Calculated results with some random noise added

At the approximate HSE06 level, a nearest-neighbor pair of Si on the Hf site and La on the Hf site in HfZrO4 (space group Pc) (an ordered alloy) (remark: La_Hf–Si_Hf(-1) can rearrange into a lower defect) shows a reaction energy gain for La_Hf(-1) + Si_Hf(0) → La_Hf–Si_Hf(-1) of 0.15 eV.